Estimates, from a fitted model

# ML-estimated elastic modulus [gigapascals]; ML-estimated compression modulus [GPa]; ML-estimated atomic volume Ω [Å³]; ML-estimated formation enthalpy [eV/atom]; ML-estimated thermal conductivity k [W/(m K)]
Ho0.2Nd0.8: 45.5 34.6 33.1 -0.06 9.8
Tm<sub>0.95</sub>Nd<sub>0.05</sub>: 69 45.6 30.3 -0.08 9.9
GaH<sub>10</sub>C<sub>2</sub>O: 12.7 8.7 10.02 -0.32 1.89
Ge<sub>0.6</sub>Sn<sub>0.4</sub>: 82 63 27.0 0.02 8.9
TiCe: 47.0 44.9 25.4 -0.04 10.5
Nb<sub>0.36</sub>Ti<sub>0.64</sub>C: 497 262 10.66 -0.92 36.2
BaCaSi: 47.0 33.0 32.8 -0.50 1.31
Ti<sub>6</sub>AlSiN<sub>4</sub>: 312 207 11.58 -1.49 7.3
Zn0.98P0.02: 108 70 15.22 -0.07 82
Co<sub>0.6</sub>Ni<sub>1.4</sub>N<sub>0.65</sub>C<sub>0.27</sub>: 196 210 9.58 0.02 11.5
LaAl<sub>0.2</sub>Ni<sub>4.8</sub> (P6/mmm, No. 191): 162 138 14.41 -0.28 29.1
GdIn<sub>12</sub>: 40.6 47.0 25.7 -0.18 19.2
NaAl(SiO3)(OH)2: 91 58 10.48 -2.51 2.60
SiC<sub>0.987</sub>O<sub>0.03</sub>B<sub>0.015</sub>: 399 205 10.49 -0.36 105
HfNTaTiVC<sub>5</sub>: 477 274 10.06 -0.82 13.7
Ag<sub>2</sub>Ga<sub>0.14</sub>Si<sub>0.86</sub>Se<sub>3</sub>: 35.0 44.0 24.1 -0.35 0.251